# Surrogate-model predictions for real and hypothetical materials

With ML-r2SCAN, we obtain for MgY₃Zn₈ (R3m) a stiffness coefficient c44 of 36.5 GPa.